Approximate values from a learned model for possibly hypothetical materials:

ML-r2SCAN+rVV10 gives Ca₃S₂Se (Immm) (temperature: 300 K) a κL (isotopically pure) of 13 W/mK.
ML-DFT-r2SCAN predicts that Cu2FeSiS4 (Pmn21) (at 300 K) has a κL (isotopically pure) of 6 W/mK.
ML-DFT-r2SCAN predicts that Mg₂CdZn₂S₅ (I-4m2) has an isotopically pure average lattice thermal conductivity at 300 K (r2SCAN, BTE) of 10 W/mK.
ML-DFT-r2SCAN gives RbSc(SeO₃)₂ (R-3) (temperature: 300) an isotopically pure average lattice thermal conductivity at 300 K (r2SCAN, BTE) of 1.4 W/mK.
ML-r2SCAN+U gives BiMn2O5 (Pbam) (at 300 K) a κL (isotopically pure) of 6 W/mK.
ML-r2SCAN+U predicts that K2MnSn3O8 (R3m) (at 300 K) has a κL (isotopically pure) of 5 W/mK.
ML-r2SCAN+rVV10 gives HgGa2Te2O2 (P1) (at 300 K) a κL (isotopically pure) of 1.6 W/mK.
ML-DFT-r2SCAN predicts that Sr₂PoO(PO₄)₂ (C2/c) (temperature: 300 K) has a κL (isotopically pure) of 1.4 W/mK.
ML-r2SCAN+rVV10 predicts that Sr₂MgCrN₄ (Pmmn) has an isotopically pure average lattice thermal conductivity at 300 K (r2SCAN, BTE) of 5 W/mK.
ML-DFT-r2SCAN predicts that ZnGa₂SiAs₄ (I-42m) (temperature: 300 K) has a κL (isotopically pure) of 26 W/mK.
ML-DFT-r2SCAN predicts that LaV₂PO₉ (Cc) (temperature: 300 K) has a κL (isotopically pure) of 1.4 W/mK.
ML-DFT-r2SCAN predicts that LaPaO₄ (I4₁/amd) (temperature: 300 K) has a κL (isotopically pure) of 8 W/mK.
ML-r2SCAN+rVV10 gives RbAgHfSe₃ (Cmcm) (temperature: 300 K) a κL (isotopically pure) of 1.3 W/mK.
ML-DFT-r2SCAN gives SnGe2Te2S (F-43m) an isotopically pure average lattice thermal conductivity at 300 K (r2SCAN, BTE) of 1.3 W/mK.
ML-r2SCAN+rVV10 gives MnAs2 (I212121) (at 300 K) a κL (isotopically pure) of 5 W/mK.
ML-DFT-r2SCAN gives C₁₇H₁₈OS₂ (P1) (temperature: 300 K) a κL (isotopically pure) of 1.4 W/mK.